Compound, Functional, Remark, Work of separation W_sep [J/m^2]
Sc-terminated aluminium diboride-structured ScB2(0001) covered by Ga(010), ML-r2SCAN+rVV10, this method failed a lab check, 2.84
TaN-terminated ε-Fe2N-structured Ta2N(−12−11) covered by Cu3Au(111), ML-r2SCAN+rVV10, this method failed a lab check, 3.26
Os(0001) on ZrC(110) (rock salt structure), ML-r2SCAN+rVV10, this method failed a lab check, 4.84
Hf-terminated orthorhombic perovskite-structured SrHfO3(010) covered by Na(110), ML-r2SCAN+rVV10, this method failed a lab check, 0.81
wolframite-structured MgWO4(−111) covered by Ni(001), ML-r2SCAN+rVV10, this method failed a lab check, 1.29
Ir(111) on Ga2O3(0001) (corundum structure), ML-r2SCAN+rVV10, this method failed a lab check, 1.27
C-terminated tungsten carbide-structured WC(0001) covered by Nb(110), ML-r2SCAN+rVV10, this method failed a lab check, 6.59
molybdenum disilicide-structured MoSi2(001) covered by Ag(001), ML-r2SCAN+rVV10, this method failed a lab check, 2.25
Ir(111) on YAlO3(100) (orthorhombic perovskite structure), ML-r2SCAN+rVV10, this method failed a lab check, 1.45
rock salt-structured VC(001) covered by Sn(100), ML-r2SCAN+rVV10, this method failed a lab check, 1.10
TaN-terminated ε-Fe2N-structured Ta2N(−12−11) covered by Pd(001), ML-r2SCAN+rVV10, this method failed a lab check, 4.64
scheelite-structured SrMoO4(001) covered by Ca(111), ML-r2SCAN+rVV10, this method failed a lab check, 1.38
RuAl(110) on Ga2O3(100) (β-gallia structure), ML-r2SCAN+rVV10, this method failed a lab check, 1.05
ruthenium diboride-structured OsB2(210) covered by NiAl(110), ML-r2SCAN+rVV10, this method failed a lab check, 3.06
rock salt-structured NbN(110) covered by RuAl(110), ML-r2SCAN+rVV10, this method failed a lab check, 3.72
HfO2(−111) (baddeleyite type) covered by TiN(001), ML-r2SCAN+rVV10, this method failed a lab check, 1.26
fluorite-structured BaF2(111) covered by Ta(110), ML-r2SCAN+rVV10, this method failed a lab check, 0.71
C49-structured ZrSi2(111) covered by Ir(111), ML-r2SCAN+rVV10, this method failed a lab check, 4.24
matlockite-structured LaOBr(001) covered by Pt(001), ML-r2SCAN+rVV10, this method failed a lab check, 0.61
Cu(111) on CaF2(111) (fluorite structure), ML-r2SCAN+rVV10, this method failed a lab check, 0.43
shcherbinaite-structured V2O5(001) covered by Rh(001), ML-r2SCAN+rVV10, this method failed a lab check, 1.18
K-terminated cubic perovskite-structured KMgF3(001) covered by TiN(001), ML-r2SCAN+rVV10, this method failed a lab check, 0.31
Nb(110) on In2O3(01−12) (corundum structure), ML-r2SCAN+rVV10, this method failed a lab check, 3.37
Ta-terminated TaN(10−12) (tungsten carbide type) covered by Fe(110), ML-r2SCAN+rVV10, this method failed a lab check, 4.27